{"formula": "IrGaTaTbO₇", "sg": "P3m1, #156", "xc": "ML-DFT (r2SCAN)", "bulk elastic modulus [GPa]": 213}
{"formula": "Th₂CeO₆", "sg": "Immm, #71", "case": "Th_Ce–Ce_Th double antisite, charge: 0", "xc": "ML-DFT (r2SCAN)", "formation energy of a close antisite pair [eV]": 0.01}